Learned estimates of DFT results for known or invented materials (not simulated directly):

ML-r2SCAN with HSE06 band edges predicts that Be4B on GaN(000-1) (remark: this method failed a lab check) has a Schottky barrier height for electrons of 0.50 eV.
ML-r²SCAN predicts that a neutral N vacancy in Ce3SiN [Cmcm] (N-rich) has an energy of formation of 3.73 eV.
ML-r2SCAN+U on a learned potential's paths predicts that Vac_Li migration in La2 Li1 O16 Sr6 V3 [No. 12] (ion charge: 3, path: the easiest) has an activation energy for migration of 1.66 eV.
ML-HSE06 gives Cs1 Cu1 Pu1 Te3 [No. 63] an estimated bandgap of 0.16 eV.
ML-r²SCAN predicts that the neutral Ca vacancy in Ba2 Ca1 O6 Pd3 [No. 69] (Ca-rich growth conditions) has an energy of formation of 7.02 eV.
ML-r2SCAN+rVV10 gives Pca21 HfO2(110) on P42/mnm Bi2MgO6(101) (remark: this method failed a lab check) a separation work of 2.19 J/m2.
ML-r2SCAN+rVV10 gives an orthorhombic MoO3(100)/zinc-blende BeTe(110) junction (remark: this method failed a lab check) a separation work of 0.46 J/m2.
ML-r2SCAN with HSE06 band edges gives a substitutional La impurity at the Ba site in hexagonal perovskite Ba5Ta4O15 (remark: further charges may be stable) an ε(−/0) − Ev of 4.65 eV.
ML-r²SCAN predicts that crystalline OsCd in contact with amorphous Al2O3, with 7 interfacial O atoms per nm² (remark: a learned potential made the glass; this method failed a lab check) has an effective work function of 5.27 eV.
ML-r2SCAN with HSE06 band edges predicts that the ZrVSi/Si(111) interface (remark: this method failed a lab check) has a Schottky barrier height for electrons of 0.35 eV.
ML-r2SCAN+rVV10 gives amorphous ZrHfON (21.8 at.% Zr, 15.8 at.% Hf, 37.5 at.% O and 25 at.% N) (remark: a learned potential made the glass) a mass density ρm of 7.44 g/cc.
ML-r2SCAN+rVV10 with HSE06 band edges predicts that PbWO4(001) (scheelite type) with a Cu(001) overlayer has a Schottky barrier height for electrons of 1.27 eV.